Machine-learning estimates, not calculations

formula & system & method & remark & depth of the -3/-4 level below the CBM [eV] \\
\hline
polar orthorhombic HfO2 & W on Hf's site next to interstitial Ni & ML-HSE06 & shallow levels aren't counted & 0.73 \\